{"compound": "orthorhombic ScCu5SiBMo", "space_group": "Pnma, #62", "method": "ML-r²SCAN", "ρ(300 K) [μΩ·cm]": 40.1}
{"compound": "Li2Ga3SbO8", "space_group": "R-3m", "system": "(01-15) surface, from the bulk band edges", "method": "ML-r²SCAN", "ionization potential [eV]": 7.42}
{"compound": "amorphous Si62Ti24Co14 oxide", "method": "ML-r2SCAN+rVV10", "remark": "a learned potential made the glass", "Young's modulus E [GPa]": 65}
{"compound": "(1 1 0) cubic CmP surface", "space_group": "Fm-3m, #225", "method": "ML-RPBE", "*OH adsorption energy ΔE from RPBE [eV]": 0.01}
{"compound": "orthorhombic Er-Pb-Ga compound ErPbGa", "space_group": "Pnma, #62", "method": "ML-r²SCAN", "E_f [eV per atom]": -0.48}
{"compound": "In0.75Al0.25As/InP on AlAs0.125Sb0.875(001)", "method": "ML-HSE06 + SOC", "remark": "this method failed a lab check", "conduction band lineup (InP measured from In0.75Al0.25As) [eV]": 0.15}
{"compound": "triclinic C14H15Cl2HgN3", "space_group": "P-1, #2", "method": "ML-r2SCAN+rVV10", "effective mass of electrons [mₑ]": 4.8}
{"compound": "junction between Al0.6875Ga0.3125P and AlAs0.3125P0.6875, (110) orientation, at the in-plane lattice constant of GaP", "method": "ML-HSE06 + SOC", "remark": "this method failed a lab check", "valence band lineup (Al0.6875Ga0.3125P measured from AlAs0.3125P0.6875) [eV]": -0.11}
{"compound": "tetragonal Sc-Pd-Ga compound Sc3Pd2Ga", "space_group": "P4/mmm, #123", "method": "ML-r²SCAN", "modulus of rigidity [GPa]": 42.5}
{"compound": "orthorhombic Ca-In-Al compound Ca3In6Al5", "space_group": "Pmmn, #59", "method": "ML-r²SCAN", "plasma energy [eV]": 3.81}
{"compound": "monolayer Bi2Te3 on Td-MoTe2", "method": "ML-r2SCAN+rVV10 with HSE06 band edges", "remark": "this method failed a lab check", "electron barrier height [eV]": -0.20}
{"compound": "crystalline Zr gate electrode on a-ZrO2", "method": "ML-r²SCAN", "remark": "a learned potential made the glass; this method failed a lab check", "gate electrode EWF [eV]": 3.57}
{"compound": "Sc2AlC", "space_group": "R3m", "method": "ML-r²SCAN", "estimated energy band gap [eV]": 0.00}
{"compound": "PdSbSe", "space_group": "P213", "method": "ML-r²SCAN", "ρ(300 K) [μΩ·cm]": 40.5}
{"compound": "TiNi2Ga/InGaP2(001) stack", "method": "ML-r²SCAN", "interface energy per unit area [J/m2]": 0.32}
{"compound": "tetragonal gallium indium arsenide (GaInAs2)", "space_group": "P-4m2, #115", "system": "In interstitial migration, ion charge: 3, path: the easiest", "method": "ML-HSE06 on a learned potential's paths", "diffusion barrier [eV]": 0.77}
{"compound": "Sn3Zn gate electrode on a-Al2O3", "method": "ML-r²SCAN", "remark": "a learned potential made the glass", "work per unit area to separate the interface without relaxation [J/m2]": 0.49}
{"compound": "a-Si0.42Al0.34La0.24O1.71", "method": "ML-r²SCAN", "remark": "a learned potential made the glass", "estimated bandgap energy with band tails included [eV]": 4.37}
{"compound": "KMgF3(100)/hexagonal MoTe2(0001)", "method": "ML-r2SCAN+rVV10 with HSE06 band edges", "valence band lineup (KMgF3 measured from MoTe2) [eV]": -4.05}
{"compound": "Al8As5Se", "space_group": "I-4", "system": "(110) surface", "method": "ML-r²SCAN", "γ_surf [J/m2]": 0.51}
{"compound": "trigonal ThSi2N2", "space_group": "P-3m1, #164", "method": "ML-r²SCAN", "estimated energy band gap [eV]": 0.00}
{"compound": "amorphous silicon magnesium oxynitride (Mg/(Si+Mg) = 0.27, N/(N+O) = 0.63)", "method": "ML-r2SCAN+rVV10", "remark": "a learned potential made the glass", "Young's modulus E [GPa]": 174}
{"compound": "La10Nb3Zn3Cu2Ni5Sn2", "space_group": "Pmn21", "method": "ML-r²SCAN", "modulus of rigidity [GPa]": 24.3}
{"compound": "amorphous Bi79La21 oxide", "method": "ML-r2SCAN with HSE06's shift", "remark": "a learned potential made the glass; this method failed a lab check", "estimated optical band gap (Tauc) [eV]": 3.02}
{"compound": "a-Ta0.9Ga0.1O2.4/MoSe2 monolayer interface", "method": "ML-r2SCAN with hybrid band edges", "remark": "a learned potential made the glass; this method failed a lab check", "conduction band offset (barrier for electrons) [eV]": 0.68}
{"compound": "hexagonal Sc-Ru-Rh-Ga compound Sc3RuRh2Ga3", "space_group": "P-62m, #189", "method": "ML-r²SCAN", "estimated energy band gap [eV]": 0.00}
{"compound": "triclinic strontium barium cadmium telluride (SrBa3Cd8Te12)", "space_group": "P1, #1", "method": "ML-HSEsol", "E_f [eV per atom]": -0.99}
{"compound": "monoclinic yttrium scandium thallium oxide (Y4Sc3TlO12)", "space_group": "C2, #5", "method": "ML-HSE06", "remark": "without LO-TO splitting", "highest Γ-point phonon frequency [cm⁻¹]": 624}
{"compound": "monoclinic barium tantalum sulfide (Ba2Ta2S7)", "space_group": "C2, #5", "method": "ML-r²SCAN", "effective mass of electrons [mₑ]": 1.00}
{"compound": "triclinic Nb-Mn-Ga-Al compound NbMnGaAl", "space_group": "P-1, #2", "method": "ML-r²SCAN", "modulus of rigidity [GPa]": 69}
{"compound": "tetragonal magnesium iron cobalt phosphide (MgFeCoP2)", "space_group": "I-4m2, #119", "method": "ML-r²SCAN", "E_f [eV per atom]": -0.49}
{"compound": "monoclinic scandium aluminum nitride (ScAl7N8)", "space_group": "Cm, #8", "system": "substitutional Zr impurity at the Sc site, Δμ at the growth limit of lowest defect ΔHf", "method": "ML-r2SCAN with HSE06 band edges", "remark": "further charges may be stable", "energy of defect formation with the Fermi level at the gap centre [eV]": 0.28}